Surrogate-model predictions

ML-estimated r2SCAN+rVV10 gives hexagonal Hf(10-11)/rhombohedral As(0001) a work per unit area to separate the interface into two free surfaces of 2.38 J/m2.

ML-estimated r2SCAN+rVV10 gives L12 VIr3(100)/orthorhombic Rh2O3(100) (remark: this method failed a lab check: work of separation) a work per unit area to separate the interface into two free surfaces of 4.33 J/m2.